Estimated by a model fitted to DFT

We ran ML-r2SCAN+rVV10 on the cubic TiRe(110)/TiSi₂(021) (Cmcm) interface and found that its ideal work of separation is 4.4 J/m2.
We ran ML-r2SCAN+rVV10 on V(110)/CdF₂(111) (remark: this method failed a lab check: a work of adhesion's change between two substrates) and found that its ideal work of separation is 2.3 J/m2.
When the orthorhombic LaRh(010)/trigonal TiS₂(0001) interface is calculated with ML-r2SCAN+rVV10 (remark: this method failed a lab check: work of separation), the ideal work of separation is 1.9 J/m2.
When the cubic Nb₃Pt(110)/orthorhombic Y₃TaO₇(010) interface is calculated with ML-r2SCAN+rVV10 (remark: this method failed a lab check: work of separation), the ideal work of separation is 2.6 J/m2.
When I41md TaP(103) on Pm-3m VTc(110) is calculated with ML-r2SCAN+rVV10, the ideal work of separation is 4.2 J/m2.
When the orthorhombic ZrGe₂(001)/orthorhombic BiNbO₄(010) interface is calculated with ML-r2SCAN+rVV10 (remark: this method failed a lab check: work of separation), the ideal work of separation is 0.7 J/m2.
When the orthorhombic InOF(101)/cubic CuI(110) interface is calculated with ML-r2SCAN+rVV10, the ideal work of separation is 0.4 J/m2.
When the hexagonal Zr₃Al₃C₅(0001)/cubic LuMg(111) interface is calculated with ML-r2SCAN+rVV10, the ideal work of separation is 2.4 J/m2.
When the cubic LuPd(110)/cubic SrHg(110) interface is calculated with ML-r2SCAN+rVV10, the ideal work of separation is 1.6 J/m2.
We ran ML-r2SCAN+rVV10 on the cubic Nb₃Au(100)/tetragonal CuBS₂(101) interface (remark: this method failed a lab check: work of separation) and found that its ideal work of separation is 2.7 J/m2.
When the hexagonal YSi₂(101̄0)/tetragonal SnO₂(101) interface is calculated with ML-r2SCAN+rVV10 (remark: this method failed a lab check: work of separation), the ideal work of separation is 2.2 J/m2.
When the hexagonal MoC(101̄0)/orthorhombic Ti₃B₄(001) interface is calculated with ML-r2SCAN+rVV10, the ideal work of separation is 4.9 J/m2.
We ran ML-r2SCAN+rVV10 on Fd-3m ScNi2(100) on P213 FeSi(100) (remark: this method failed a lab check: work of separation) and found that its ideal work of separation is 3.8 J/m2.
When Nb(110)/quartz-type SiO₂(0001) is calculated with ML-r2SCAN+rVV10 (remark: this method failed a lab check: a work of adhesion's change between two substrates), the ideal work of separation is 0.3 J/m2.
When the orthorhombic Ir₂Si(010)/tetragonal CaMoO₄(001) interface is calculated with ML-r2SCAN+rVV10 (remark: this method failed a lab check: work of separation), the ideal work of separation is 0.9 J/m2.
We ran ML-r2SCAN+rVV10 on the hexagonal Ti₂GaN(0001)/cubic ScPt(111) interface and found that its ideal work of separation is 3.8 J/m2.